Within ML-DFT-r2SCAN, rhombohedral Mg4IrZn2 [R-3m] is found to have a modulus of elasticity in shear of 35.2 GPa.
Within ML-DFT-r2SCAN, cubic Cr7FeCo16Si8 [Fm-3m] is found to have a modulus of elasticity in shear of 127 GPa.
rhombohedral K3TlLa4Te8 [R-3m] was studied in ML-r²SCAN+rVV10, where its modulus of elasticity in shear equals 17.0 GPa.
tetragonal Sc4RhPd3 [P4/mmm] was studied in ML-DFT-r2SCAN, where its modulus of elasticity in shear equals 39.9 GPa.
Sc6SbAs2S3 [C2/m] was studied in ML-DFT-r2SCAN, where its modulus of elasticity in shear equals 59 GPa.
monoclinic BeSe2 [P2_1/c] was studied in ML-DFT-r2SCAN, where its modulus of elasticity in shear equals 24.8 GPa.
Within ML-DFT-r2SCAN, tetragonal Ti4Sn2C [I4/mmm] is found to have a modulus of elasticity in shear of 56 GPa.
monoclinic La3Rh4Al2 [C2/m] was studied in ML-DFT-r2SCAN, where its modulus of elasticity in shear equals 23.3 GPa.
Within ML-r²SCAN+U, trigonal InMnO4 [P-3m1] is found to have a modulus of elasticity in shear of 27.9 GPa.
Within ML-DFT-r2SCAN, tetragonal Ti4Al3InGa4Ag4 [I-4m2] is found to have a modulus of elasticity in shear of 53 GPa.
rhombohedral Li7MgCu4Ge3Zn [R3m] was studied in ML-r²SCAN+rVV10, where its modulus of elasticity in shear equals 47.5 GPa.
Within ML-DFT-r2SCAN, rhombohedral SrLaAlGeO6 [R3] is found to have a modulus of elasticity in shear of 115 GPa.